Machine-learning estimates, not calculations

crystal & functional & remark & work of separation [J m⁻²] \\
\hline
rhombohedral Th$_3$N$_4$ (01$\bar{1}$5) covered by body-centered tetragonal In (101) & ML-r²SCAN+rVV10 & this method failed a lab check: work of separation & 0.85 \\
orthorhombic BaCl$_2$ (001) covered by bcc W (110) & ML-r²SCAN+rVV10 & this method failed a lab check: work of separation & 0.66 \\
body-centered tetragonal In (101) covered by hexagonal Pt$_2$Ge (11$\bar{2}$1) & ML-r²SCAN+rVV10 & - & 2.12 \\
P-3m1 BaMg2Sb2(0001) on P-3m1 CaMg2Bi2(0001) & ML-r²SCAN+rVV10 & - & 1.3 \\
fergusonite GdNbO$_4$ (110) covered by hexagonal TaS$_2$ (0001) & ML-r²SCAN+rVV10 & this method failed a lab check: work of separation & 0.5 \\
rhombohedral Tl$_2$O (0001) covered by monoclinic Ni$_3$Sn$_4$ (100) & ML-r²SCAN+rVV10 & this method failed a lab check: work of separation & 1.09 \\
cubic Li$_2$Se (110) covered by cubic CsCl (100) & ML-r²SCAN+rVV10 & - & 0.6 \\
Pm-3m RuAl(111) on P63/mmc InSe(0001) & ML-r²SCAN+rVV10 & this method failed a lab check: work of separation & 1.89 \\
Pnna BiTaO4(010) on Fm-3m LiF(100) & ML-r²SCAN+rVV10 & - & 0.24 \\
perovskite LaLuO$_3$ (111) covered by rhombohedral RbLuSe$_2$ (10$\bar{1}$4) & ML-r²SCAN+rVV10 & - & 1.08 \\
fcc Ag (100) covered by rhombohedral Ni$_3$Se$_2$ (10$\bar{1}$1) & ML-r²SCAN+rVV10 & - & 1.34 \\
trigonal Ag$_2$BaS$_2$ (0001) covered by cubic YB$_{12}$ (100) & ML-r²SCAN+rVV10 & this method failed a lab check: work of separation & 0.92 \\